Machine-learning estimates, not calculations

| formula | space group | case | functional | remark | result |
|---|---|---|---|---|---|
| wurtzite AlN | - | nearest-neighbour configuration of the O-on-N substitution and the Mo_Al substitutional defect | estimated HSE06 | shallow levels aren't counted | E(0/-1) − E_VBM 4.75 eV |
| C | Fd-3m | Ga on C's site next to O on C's site | estimated HSE06 | shallow levels aren't counted | +1/0 thermodynamic level (from VBM) 1.22 eV |
| wurtzite ZnO | - | nearest-neighbour pair of Te at a site normally held by O and the Cl-on-O substitution | ML-estimated HSE06 | shallow levels aren't counted | +2/+1 level relative to the VBM 0.18 eV |
| α-quartz SiO2 | - | Ba occupying one Si site with the O interstitial as its nearest neighbour | surrogate HSE06 | shallow levels aren't counted | transition level above valence band (-2/-4) 5.68 eV |
| anatase TiO2 | I41/amd | Ta at a Ti site beside a Cu atom occupying a Ti site | surrogate HSE06 | shallow levels aren't counted | transition level above valence band (0/-1) 1.71 eV |
| beta-Ga2O3 | - | nearest-neighbor pair of Na substituting for Ga and Al substituting for Ga | ML-HSE06 | shallow levels aren't counted | ε(-1/-2) − E_V 1.42 eV |
| 3C-GaP | - | complex of cadmium on the gallium site and niobium on the gallium site | ML-predicted HSE06 | shallow levels aren't counted | E(0/-1) − E_VBM 1.46 eV |
| α-Al2O3 | - | W on the Al sublattice paired with Sc on the Al sublattice at nearest-neighbour distance | estimated HSE06 | shallow levels aren't counted | (+2/+1) level measured from the valence band maximum 3.38 eV |
| alpha-quartz GeO2 | - | nearest-neighbor pair of Y substituting for Ge and Ti replacing a Ge atom | ML-predicted HSE06 | shallow levels aren't counted | transition level above valence band (+1/0) 1.32 eV |
| rutile SnO2 | - | V_O-Co_i pair | ML-HSE06 | shallow levels aren't counted | location of ε(+3/+2) above the valence band edge 1.55 eV |
| monoclinic ZrO2 | P21/c | substitutional Ca on the Zr site with one Ba atom in place of a host Zr atom as its nearest neighbour | ML-HSE06 | shallow levels aren't counted | ε(0/-2) − E_V 1.53 eV |
| zinc-blende GaAs | F-43m | nearest-neighbour pair of the C-on-As substitution and the Mn-on-Ga substitution | ML-predicted HSE06 | shallow levels aren't counted | ε(-1/-2) above the valence band maximum 0.75 eV |
| cubic Y2O3 | Ia-3 | Li on Y's site next to interstitial H | ML-estimated HSE06 | shallow levels aren't counted | (0/-1) level measured from the valence band maximum 1.02 eV |
| crystalline InGaZnO4, with Ga and Zn ordered in rows | - | O vacancy in the first coordination shell of the Nb-on-In substitution | ML-estimated HSE06 | shallow levels aren't counted | ε(+4/+2) − E_V 2.15 eV |
| bulk hexagonal BN | - | In on B's site next to interstitial B | ML-predicted HSE06 | shallow levels aren't counted | (0/-1) level measured from the valence band maximum 3.87 eV |
| bixbyite In2O3 | - | extra, interstitial sodium atom beside a molybdenum atom occupying an indium site | estimated HSE06 | shallow levels aren't counted | transition level for +3/+2 relative to the VBM 1.98 eV |
| polar orthorhombic HfO2 | - | complex of W on the Hf sublattice and a single Mo atom replacing Hf at nearest-neighbour separation | ML-estimated HSE06 | shallow levels aren't counted | E(-2/-4) − E_VBM 5.19 eV |
| silicon | - | nearest-neighbor pair of a S_Si substitution and Mo replacing a Si atom | ML-predicted HSE06 | shallow levels aren't counted | +1/0 thermodynamic level (from VBM) 0.86 eV |
| hexagonal La2O3 | - | W at a La site beside Be substituting for La | estimated HSE06 | shallow levels aren't counted | E(0/-1) − E_VBM 4.42 eV |
| α-CaF2 | - | cobalt interstitial paired with interstitial hydrogen | ML-predicted HSE06 | shallow levels aren't counted | location of ε(-1/-2) above the valence band edge 8.91 eV |
| cubic ZnSe | - | nearest-neighbour pair of Cr at an interstitial site and one Fe atom in place of a host Zn atom | ML-estimated HSE06 | shallow levels aren't counted | +1/0 thermodynamic level (from VBM) 1.65 eV |
| rhombohedral LaAlO3 | - | C on La's site next to interstitial Fe | ML-HSE06 | shallow levels aren't counted | ε(+2/+1) referenced to the valence band edge 2.97 eV |
| HfZrO4 | Pc | one K atom in place of a host Zr atom with a vacancy left by a missing Hf atom as its nearest neighbour, an ordered alloy | ML-predicted HSE06 | shallow levels aren't counted | transition level above valence band (-1/-2) 1.77 eV |
| hafnon, HfSiO4 | - | In substituting for Si immediately neighbouring Ni at an interstitial site | ML-predicted HSE06 | shallow levels aren't counted | ε(+2/+1) referenced to the valence band edge 1.14 eV |